Q: What does ML-DFT (r2SCAN) give for 6H-perovskite Ba4Sb2O9 [#194]?
A: The Δn is 0.034.

Task: estimate the ML-HSE06, of the electrons alone, at long wavelengths result for LuTiTaSe6 [P212121].
Answer: Δn 0.911

Task: estimate the ML-hybrid DFT (HSE06) result for monoclinic Al4(P2S6)3 [#5].
Answer: Δn 0.467

Q: What does ML-r²SCAN and r²SCAN+rVV10 give for tetragonal ZnBr2 [#137]?
A: The Δn is 0.053.

Task: estimate the ML-hybrid DFT (HSE06) result for CaZnOS [P63mc].
Answer: Δn 0.142

Q: What does ML-r²SCANh, of the electrons alone, at long wavelengths give for C-type Lu2Si2O7?
A: The Δn is 0.054.

Q: What does ML-hybrid DFT (HSE06) give for tetragonal PbMo2O8 [#82]?
A: The Δn is 0.147.

Q: What does ML-hybrid DFT (HSE06) give for Cs5Nb2S4Br9 [Immm]?
A: The Δn is 0.091.

Task: estimate the ML-DFT (r2SCAN) result for triclinic Ba2ScNb9O24F4 [#1].
Answer: Δn 0.156

Q: What does ML-DFT (r2SCAN) give for BeAl2Se4 [I-4]?
A: The Δn is 0.008.

Task: estimate the ML-hybrid DFT (HSE06) result for orthorhombic MgGaO2 [#36].
Answer: Δn 0.239

Q: What does ML-DFT (r2SCAN) give for hexagonal Li3Nb7O19 [#176]?
A: The Δn is 0.074.

Task: estimate the ML-DFT (r2SCAN) result for Nd3NbO7 [Pnma].
Answer: Δn 0.046

Q: What does ML-hybrid DFT (HSE06) give for Sr6V2Cu5O16 [P1]?
A: The Δn is 0.196.

Q: What does ML-r²SCAN, of the electrons alone, at long wavelengths give for tetragonal Ag2CdSnS4 [#111]?
A: The Δn is 0.056.

Task: estimate the ML-DFT (r2SCAN) result for orthorhombic Al3Cu3N4O14 [#33].
Answer: Δn 0.087

Q: What does ML-r²SCAN+U and HSE06 give for orthorhombic Sb2Mo2O7 [#58]?
A: The Δn is 0.252.

Task: estimate the ML-r²SCANh, of the electrons alone, at long wavelengths result for Li8Ga2As2S3 [P-3m1].
Answer: Δn 0.152

Q: What does ML-DFT (r2SCAN) give for monoclinic YInO2Se [#11]?
A: The Δn is 0.173.

Task: estimate the ML-hybrid DFT (HSE06) result for C6H12O4S [P21].
Answer: Δn 0.050

Task: estimate the ML-r²SCAN+U and HSE06 result for MnWO3 [P21/c].
Answer: Δn 0.304

Task: estimate the ML-r²SCAN and HSE06 result for trigonal CsNiF6 [#164].
Answer: Δn 0.033

Task: estimate the ML-hybrid DFT (HSE06) result for CsHTeOF4 [P21].
Answer: Δn 0.040

Task: estimate the ML-LDA, of the electrons alone, at long wavelengths result for monoclinic SrLaInZrO6 [#11].
Answer: Δn 0.028